ML estimates for materials that may not exist (not simulated directly):

We ran ML-HSE06 on AlN2Y (Pnma) and found that its estimated band gap Eg is 2.46 eV.
We ran ML-HSE06 on double perovskite strontium gallium tantalate (Fm-3m) and found that its estimated band gap Eg is 5.72 eV.
When MgV2Rh3Sb3 (Cc) is calculated with ML-HSE06, the estimated band gap Eg is 1.14 eV.
We ran ML-HSE06+D3 on CoS7Sb4 (P-3m1) and found that its estimated band gap Eg is 0.49 eV.
When Al4Au3PtY2 (P-4m2) is calculated with ML-HSE06, the estimated band gap Eg is 0.00 eV.
We ran ML-HSE06 on Ti3ICl7 (Cm) and found that its estimated band gap Eg is 1.56 eV.
We ran ML-HSE06 on Y2Mn2O5 (I4/mmm) and found that its estimated band gap Eg is 1.92 eV.
When InS4Ta (P1) is calculated with ML-HSE06, the estimated band gap Eg is 1.01 eV.